{"formula": "NbS/AlGaN2(0001) Schottky contact", "xc": "ML-r2SCAN with HSE06 band edges", "remark": "this method failed a lab check", "Ec − EF at the interface [eV]": 0.73}
{"formula": "CaZr4(NbO4)6", "sg": "R-3", "case": "neutral Nb vacancy, Nb-rich", "xc": "ML-r2SCAN", "defect formation energy [eV]": 14.30}